Estimated by a model fitted to DFT

wurtzite AlN (P63mc), Fe on Al's site next to W on Al's site
functional: surrogate hybrid DFT (HSE06)
binding energy Eb (Fe(Al)′ + W(Al)• → (Fe(Al)–W(Al))×, positive = bound): 0.86 eV

ferroelectric orthorhombic hafnium oxide, Lu–O defect pair (Lu(Hf)–O(i))
functional: ML-predicted hybrid DFT (HSE06)
binding energy Eb (Lu(Hf)′ + O(i)× → (Lu(Hf)–O(i))′, positive = bound): 0.28 eV

baddeleyite (zirconia), C–Cu defect pair (C(i)–Cu(i))
functional: estimated hybrid DFT (HSE06)
remark: shallow levels aren't counted
trap level Et − Ev (+/-): 3.28 eV

α-quartz germanium dioxide, Ag–B defect pair (AgGe–BGe)
functional: ML-predicted hybrid DFT (HSE06)
binding energy Eb (Ag(Ge)′′′ + B(Ge)′ → (Ag(Ge)–B(Ge))′′′′, positive = bound): -1.38 eV

cubic boron nitride (F-43m), complex of a Fe interstitial defect and a vanadium interstitial defect
functional: ML-hybrid DFT (HSE06)
binding energy Eb (Fe(i)• + vanadium(i)•• → (Fe(i)–vanadium(i))•••, positive = bound): -0.6 eV

4H-silicon carbide (P6_3mc), Zn–Si defect pair (Zn(C)–Si(i))
functional: ML-estimated hybrid DFT (HSE06)
remark: shallow levels aren't counted
trap depth Ec − Et (3+/2+): 3.1 eV

alpha-alumina (R-3c), Mo–Cu defect pair (Mo(Al)–Cu(i))
functional: ML-estimated hybrid DFT (HSE06)
remark: shallow levels aren't counted
trap level Et − Ev (3+/2+): 2.2 eV

diamond cubic Si (Fd-3m), interstitial Li next to interstitial vanadium (V, which isn't a vacancy)
functional: ML-predicted hybrid DFT (HSE06)
binding energy Eb (Fermi level at the valence band maximum, positive = bound): -0.48 eV